Estimated by a model fitted to DFT

Compound  Method  Remark  Result
film of Ag3Sn(001) on Pt(100)  ML-estimated r2SCAN+rVV10  -  work per unit area to separate the interface into two free surfaces 3.2 J m-2
interface between CuPd(110) and OsO2(110)  ML-estimated r2SCAN+rVV10  this method has passed no lab check, and failed one on pairs that react  reversible work per unit area to separate the interface into two free surfaces 1.9 J m-2
film of Os(0001) on TlBiS2(0001)  ML-estimated r2SCAN+rVV10  this method failed a lab check: work of separation  work per unit area to separate the interface into two free surfaces 0.9 J m-2
Tl(0001) on MgWO4(010) (wolframite structure)  ML-estimated r2SCAN+rVV10  this method failed a lab check: a work of adhesion's change between two substrates  reversible work per unit area to separate the interface into two free surfaces 0.4 J m-2
film of GdScO3(100) on Ca3WO6(010)  ML-estimated r2SCAN+rVV10  -  work per unit area to separate the interface into two free surfaces 2.9 J m-2
film of AlInAs2(001) [zincblende (100)] on GaAs(110)  ML-estimated r2SCAN+rVV10  -  work per unit area to separate the interface into two free surfaces 0.8 J m-2
Pd(001) on Y2Si2O7(110) (thortveitite structure)  ML-estimated r2SCAN+rVV10  this method failed a lab check: a work of adhesion's change between two substrates  reversible work per unit area to separate the interface into two free surfaces 1.2 J m-2
R-3c ZnCO3(10-14) on P42/mnm MgF2(100)  ML-estimated r2SCAN+rVV10  -  work per unit area to separate the interface into two free surfaces 0.7 J m-2
film of VN(100) on CaZn2P2(0001)  ML-estimated r2SCAN+rVV10  this method failed a lab check: work of separation  work per unit area to separate the interface into two free surfaces 0.9 J m-2
film of PtIn2(110) on NiAs(10-10)  ML-estimated r2SCAN+rVV10  -  work per unit area to separate the interface into two free surfaces 1.6 J m-2
P213 RuSi(100) on Pa-3 MgSe2(100)  ML-estimated r2SCAN+rVV10  -  work per unit area to separate the interface into two free surfaces 1.5 J m-2
film of GdSb(100) on BaGeF6(10-10)  ML-estimated r2SCAN+rVV10  this method failed a lab check: work of separation  work per unit area to separate the interface into two free surfaces 0.7 J m-2
film of LaS(100) on NiSi(111)  ML-estimated r2SCAN+rVV10  -  work per unit area to separate the interface into two free surfaces 2.1 J m-2
I-42d CuGaS2(110) on R-3m RbTmO2(10-14)  ML-estimated r2SCAN+rVV10  -  work per unit area to separate the interface into two free surfaces 0.8 J m-2
film of cubic TaN(100) on WP2(021)  ML-estimated r2SCAN+rVV10  -  work per unit area to separate the interface into two free surfaces 2.6 J m-2
film of ScSi(010) on hexagonal MoTe2(0001)  ML-estimated r2SCAN+rVV10  this method failed a lab check: work of separation  work per unit area to separate the interface into two free surfaces 0.9 J m-2